Estimates, from a fitted model

Table. ML-estimated Debye temperature [kelvins].
KAl0.99Ga0.01Ge (potassium aluminum gallium germanide) 265
Ca2YIrO6 457
SrSnSe2 (strontium tin selenide) 212
Sr2CoRu2WO10 365
EuNi2 intermetallic 239
Ca6Cr2O6H 492
La0.94Bi0.06Cu0.4Te2 208
BiIn2Se4 (bismuth indium selenide) (P4/nnc, no. 126) 166
CsInF4 (cesium indium fluoride) (P21/c, no. 14) 234
Fe0.8Hf0.2 intermetallic 378
Nb5Co2Si 406
Nd0.98Sb0.7452In0.0648Te1.21 218
Yb0.3Co3.6Rh0.4Sb12 (ytterbium cobalt rhodium antimonide) 294
GdB2HPt2 297
MoIr5 intermetallic 414
Hf10Ga3Os2 intermetallic 246
ZrNbTa 195
Re7I3 191
NaNb2P2 (sodium niobium phosphide) (I4/mmm, no. 139) 337
EuAl8Sn4 intermetallic 272
V0.58Nb0.42 intermetallic 310
LaAl4Ge2Rh 372
CaMgSc4SiO10 635
Fe0.59Cu0.41 intermetallic 371
Na0.3Hg0.7Cu3Ru4O12 474
Sn3B6Rh20 312
K0.3TaS0.6O1.4 319
NbSe1.83Te0.17 218
Nb0.5Cr2.5 intermetallic 505
Mo5P0.4B2.6 531
RbBaMg 115
K3AlVO8 (potassium aluminum vanadium oxide) 351